formula & symmetry & case & functional & remark & result \\
\hline
bilayer of MoTaSe4 & - & - & ML-r2SCAN+rVV10 & this method failed a lab check & ideal work of separation 0.37 J m-2 \\
Y2LuSc3N2 & P4/mmm & neutral N vacancy, N-rich & ML-DFT-r2SCAN & - & defect formation enthalpy ΔHf 4.5 eV \\
BiOCl (001) on cubic C (100), coincidence cell 4 & - & - & ML-r2SCAN+rVV10 & this method failed a lab check & work of separation W_sep 0.4 J m-2 \\
diamond (001) with a MoPt2Si3 overlayer & - & - & ML-DFT-r2SCAN & - & interfacial energy per unit area (γ_int) 3.7 J m-2 \\
RbSbSe2(100) slab & #14 & from the bulk band edges & ML-DFT-HSE06 & - & ionisation energy 5.0 eV \\
gallium-germanium-sulfur glass (5 at.% Ga, 34 at.% Ge and 61 at.% S) & - & - & ML-r2SCAN+rVV10 & a learned potential made the glass & formation energy E_f -0.3 eV atom⁻¹ \\
Sr2BPF4 & #1 & - & ML-DFT-HSE06 & - & estimated bandgap energy 3.2 eV \\
WN (0001) on ferroelectric orthorhombic HfO2 (100) & - & - & ML-r2SCAN+rVV10 & this method failed a lab check & work of separation W_sep 3.0 J m-2 \\
BAs (110) with a NbIr overlayer & - & - & ML-DFT-r2SCAN & - & interfacial energy per unit area (γ_int) 1.3 J m-2 \\
rubidium sodium niobium sulfide Rb2NaNbS4 & #2 & - & ML-r2SCAN+rVV10 & - & formation energy per atom -1.4 eV atom⁻¹ \\
I41/amd Mg2NF(101) on P-1 Bi4O7(010) & - & - & ML-r2SCAN+rVV10 with HSE06 band edges & - & valence band offset (Mg2NF relative to Bi4O7) 0.7 eV \\
aluminum copper silver phosphide AlCu2Ag4P10 & #146 & - & ML-DFT-r2SCAN & - & bulk modulus B 84 GPa \\
Li3Te4H6Ir2Au & #1 & - & ML-DFT-r2SCAN & - & formation energy per atom -0.3 eV atom⁻¹ \\
CdTe (001) with a VCoSi overlayer & - & - & ML-DFT-r2SCAN & - & interfacial energy per unit area (γ_int) 1.8 J m-2 \\
ScNi2 on c-BN(110) & - & - & ML-r2SCAN with HSE06 band edges & this method failed a lab check & n-type Schottky barrier 2.9 eV \\
LaCuO3 (01-12) on FeSi (100) & - & - & ML-r2SCAN+rVV10 & this method failed a lab check & work of separation W_sep 4.7 J m-2 \\
CuHgMgInTe4 & #82 & - & ML-DFT-r2SCAN & - & bulk modulus B 43 GPa \\
ZnO (000-1) with a Sc3RuC4 overlayer & - & - & ML-r2SCAN with HSE06 band edges & this method failed a lab check & n-type Schottky barrier -0.1 eV \\
palladium niobium oxide PdNb3O & #129 & - & ML-DFT-r2SCAN & - & resistivity ρ at 300 K 42 μΩ cm \\
intermetallic Cs3GaBi2 & #72 & - & ML-r2SCAN+rVV10 & - & formation energy per atom -0.5 eV atom⁻¹ \\
AlN & F-43m & C on N's site & ML-DFT-HSE06 & further charges may be stable & (+/0) level relative to the valence band maximum 0.9 eV \\
magnesium nickel phosphide MgNi2P & #62 & - & ML-DFT-r2SCAN & without LO-TO splitting & maximum zone-center phonon frequency (no LO-TO splitting) 421 cm⁻¹ \\
antiperovskite Tb3InN(310) slab & - & - & ML-DFT-r2SCAN & - & γ_surf 1.4 J m-2 \\
rubidium potassium molybdenum oxide Rb3KMo2O8 & #164 & - & ML-DFT-HSE06 & - & estimated bandgap energy 6.1 eV \\
K (110)/GeO2 (101) (rutile structure) stack & - & - & ML-r2SCAN+rVV10 with HSE06 band edges & - & n-type Schottky barrier 0.2 eV \\
ZrCrSnWN6 & #65 & - & ML-r2SCAN+rVV10 & - & estimated bandgap energy 0.0 eV \\
aluminum-silicon-tellurium-selenium glass (12 at.% Al, 10 at.% Si, 37 at.% Te and 41 at.% Se) & - & - & ML-r2SCAN+D3 & a learned potential made the glass & energy of formation -0.2 eV atom⁻¹ \\
NaAsF6 & R-3 & - & ML-DFT-r2SCAN & - & CBM effective mass 0.9 m0 \\
yttrium-gallium-lanthanum glass (71 at.% Y, 19 at.% Ga and 10 at.% La) & - & - & ML-DFT-r2SCAN & a learned potential made the glass & formation energy E_f -0.1 eV atom⁻¹ \\
Mg3Ge3V2O12(01-15) slab & #146 & - & ML-DFT-r2SCAN & - & ionisation energy 4.7 eV \\
intermetallic PtPd3 & #139 & - & ML-DFT-HSE06 & - & estimated bandgap energy 0.0 eV \\
zirconium zinc nitride Zr4ZnN & #15 & - & ML-DFT-r2SCAN & - & bare plasma frequency ωpl 2.4 eV \\